Estimated by a model fitted to DFT

With ML-r²SCAN+rVV10, we obtain for Immm CsS(010) on P-3m1 Ba5Ta4O15(0001) a work of interfacial separation of 0.34 J/m².
Calculations on P4/mmm CuAu(101) on R-3m PdCoO2(01-12) with ML-r²SCAN+rVV10 yield a work of interfacial separation of 1.84 J/m².
Calculations on an Ag(001) coating on spinel-type MgGa₂O₄(001) with ML-r²SCAN+rVV10 (remark: this method failed a lab check: a work of adhesion's change between two substrates) yield a work of separation (WoS) of 0.82 J/m².
With ML-r²SCAN+rVV10, we obtain for CsCl-type TiRe(100) on top of cubic NaF(100) (remark: this method failed a lab check: work of separation) a work of interfacial separation of 1.3 J/m².
With ML-r²SCAN+rVV10, we obtain for normal spinel MgIn₂S₄(100) on top of tetragonal Ba₄Sb₂O(001) a work of interfacial separation of 0.99 J/m².
Calculations on a Pt₃Sn(111) coating on ZrO2-terminated cubic perovskite-type BaZrO₃(001) with ML-r²SCAN+rVV10 (remark: this method failed a lab check: a work of adhesion's change between two substrates) yield a work of separation (WoS) of 1.14 J/m².
With ML-r²SCAN+rVV10, we obtain for C49 HfGe₂(010) on top of orthorhombic Ag₂SO₄(011) (remark: this method failed a lab check: work of separation) a work of interfacial separation of 1.72 J/m².
Calculations on hexagonal BaAg₅(0001) on top of face-centered cubic Au(111) with ML-r²SCAN+rVV10 yield a work of interfacial separation of 2.22 J/m².
With ML-r²SCAN+rVV10, we obtain for Fm-3m Ag(100) on Pm-3m YbHg(110) a work of interfacial separation of 2.02 J/m².
With ML-r²SCAN+rVV10, we obtain for orthorhombic CaTi₂O₄(021) on top of tetragonal TiH₂(101) a work of interfacial separation of 2.53 J/m².
With ML-r²SCAN+rVV10, we obtain for TiAl3-type NbGa₃(001) on top of monoclinic LaTaO₄(100) (remark: this method failed a lab check: work of separation) a work of interfacial separation of 1.03 J/m².
Calculations on zircon-type NbBO₄(100) on top of hexagonal K₃Sb(10-10) with ML-r²SCAN+rVV10 yield a work of interfacial separation of 0.7 J/m².
With ML-r²SCAN+rVV10, we obtain for cubic TiN(100) on top of monoclinic BaBiO₃(10-1) (remark: this method failed a lab check: work of separation) a work of interfacial separation of 2.81 J/m².
Calculations on orthorhombic Ti₉Se₂(100) on top of HfO₂(001) (Pbca) with ML-r²SCAN+rVV10 (remark: this method failed a lab check: work of separation) yield a work of interfacial separation of 2.7 J/m².
Calculations on Pnnm CrB4(101) on Fm-3m YN(100) with ML-r²SCAN+rVV10 (remark: this method failed a lab check: work of separation) yield a work of interfacial separation of 1.66 J/m².
With ML-r²SCAN+rVV10, we obtain for orthorhombic NbB(010) on top of hexagonal NbB₂(11-20) a work of interfacial separation of 4.81 J/m².
Calculations on α-Tl(0001) on top of monoclinic CuAl(11-2) with ML-r²SCAN+rVV10 yield a work of interfacial separation of 1.35 J/m².
With ML-r²SCAN+rVV10, we obtain for a La(111) coating on rock salt-type BaO(110) (remark: this method failed a lab check: a work of adhesion's change between two substrates) a work of separation (WoS) of 1.51 J/m².
With ML-r²SCAN+rVV10, we obtain for a Re(0001) coating on fluorite-type CeO₂(111) (remark: this method failed a lab check: a work of adhesion's change between two substrates) a work of separation (WoS) of 2.22 J/m².
With ML-r²SCAN+rVV10, we obtain for cubic HfRu(110) on top of cubic BaSe(100) (remark: this method failed a lab check: work of separation) a work of interfacial separation of 1.35 J/m².
With ML-r²SCAN+rVV10, we obtain for cubic Fe(100) on top of cubic SrSe(100) (remark: this method failed a lab check: work of separation) a work of interfacial separation of 0.84 J/m².
With ML-r²SCAN+rVV10, we obtain for cementite-type Cr₃C(010) on top of hexagonal Ru(0001) a work of interfacial separation of 6.27 J/m².
With ML-r²SCAN+rVV10, we obtain for tetragonal TiAl₃(101) on top of ε-Ni₃N(11-21) a work of interfacial separation of 4.02 J/m².
With ML-r²SCAN+rVV10, we obtain for cubic SrPd₂(100) on top of monoclinic CoGe(001) a work of interfacial separation of 2.94 J/m².
With ML-r²SCAN+rVV10, we obtain for CrB-type NiB(111) on top of NaCl-type PaAs(100) a work of interfacial separation of 2.25 J/m².
With ML-r²SCAN+rVV10, we obtain for I41/a BaWO4(001) on Immm K2PtS2(011) a work of interfacial separation of 0.49 J/m².
Calculations on delafossite PtCoO₂(01-12) on top of cubic TiC(100) with ML-r²SCAN+rVV10 yield a work of interfacial separation of 1.52 J/m².
With ML-r²SCAN+rVV10, we obtain for Fm-3m Ca(110) on P42/mnm RuO2(100) a work of interfacial separation of 4.59 J/m².
With ML-r²SCAN+rVV10, we obtain for a Pt(001) coating on scheelite-type CaWO₄(001) (remark: this method failed a lab check: a work of adhesion's change between two substrates) a work of separation (WoS) of 0.76 J/m².
Calculations on Pnma Ba3GeO(010) on Cmc21 SrBi2Ta2O9(100) with ML-r²SCAN+rVV10 yield a work of interfacial separation of 1.28 J/m².
Calculations on cubic ThN(100) on top of cubic In₂O₃(100) with ML-r²SCAN+rVV10 (remark: this method failed a lab check: work of separation) yield a work of interfacial separation of 3.13 J/m².
With ML-r²SCAN+rVV10, we obtain for H-phase Ti₂AlN(0001) on top of NaCl-type PaN(100) a work of interfacial separation of 2.89 J/m².